Surrogate-model predictions for possibly hypothetical materials

* F-43m boron arsenide (100) contacted by I4/mmm diplatinum silicide (100): ML-r2SCAN+rVV10 with HSE06 band edges (remark: this method failed a lab check) electron barrier 1.5 eV
* hafnium silicate/crystalline AlCr interface: ML-r2SCAN (remark: a learned potential made the glass; this method failed a lab check) effective work function 4.0 eV
* Pm-3m strontium titanate (110) grown on P63/m Ba4Ta2O9(0001): ML-r2SCAN+rVV10 (remark: this method failed a lab check) work of separation 0.5 J/m²
* silica/VSi interface: ML-r2SCAN (remark: a learned potential made the glass; this method failed a lab check) effective work function 4.3 eV
* Al4As2O9 (Pbam): ML-r2SCAN bulk modulus 130 GPa
* Hf2Ni5ZnZr2 (P4/mbm): ML-r2SCAN resistivity at 300 K 68 μΩ cm
* Ti3Ni4Te4 (C2/m): ML-r2SCAN bulk modulus 83 GPa
* AcTa5O14 (Pca21): ML-r2SCAN+rVV10 estimated band gap 3.3 eV